crystal	symmetry	method	result
C(111) (Fd3̄m)/Al₂O₃(011̄2) (R3̄c), fit 3	-	ML-r2SCAN+rVV10	interfacial dipole energy 1.51 eV
Mg₄CoSn₈	#25	ML-DFT (r2SCAN)	average elastic wave velocity v_m 1.96 km s⁻¹
CsBrCl(102) surface	#139	ML-r2SCAN+rVV10	predicted surface bandgap E_g 2.42 eV
Ca₆CrBiPd₅Ru	#139	ML-DFT (r2SCAN)	(ρλ)_max (worst transport axis) 49.0 ×10⁻¹⁶ Ω m²